ZnSi₄N₄ (P-3m1), carriers: holes / ML-HSE06 with spin-orbit coupling where it matters, averaged at 300 K, over all directions / avg. mh* at the HSE06 level: 0.49 m_e
Gd₂(CO₃)₃ (Cm) / ML-HSE / estimated bandgap: 6.82 eV
Ba₃P₂Se₈ (P2₁/c), As atom occupying a Se lattice site / ML-DD-RSH-CAM (remark: further charges may be stable) / (0/+) charge transition level above the VBM: 1.03 eV
Pd₇PtW₈ (Cm) / ML-PBEsol+SOC / ρ(300 K): 34.8 μΩ-cm
SnO(001) (litharge structure) covered by Ni(111) / ML-r2SCAN+rVV10 with HSE06 band edges / n-type Schottky barrier: -0.21 eV
tetragonal Ti₂N(110) on a hexagonal MoSe₂(0001) substrate / ML-r2SCAN+rVV10 with HSE06 band edges (remark: this method failed a lab check) / n-type Schottky barrier: 0.56 eV
LaYTeO₆ (102) (P2₁), from the bulk band edges / ML-HSE / IP: 7.53 eV
Ca₂BeCd₃P₄ (01-13) (P-3m1) / an ML model of the study of adsorption in HSE06+D4 (starting from r2SCAN's structures) / ΔE_ads(NH₃) at the HSE06-D4 level: -1.00 eV
Sr₂AlIrS₃O₃ (I-4) / ML-r2SCAN+U / effective mass of electrons: 4.4 m_e
BaGeI₄ (C2/m) / ML-r2SCAN+rVV10 / effective mass of electrons: 0.47 m_e
Ba₃Ni₂O₅ (P2₁/m), T = 300 K / ML-r2SCAN+U / phonon thermal conductivity of the isotopically pure crystal: 2.30 W/mK
NbCoSnW₃O₁₄ (P2₁) / ML-r2SCAN+U / effective mass of electrons: 5.7 m_e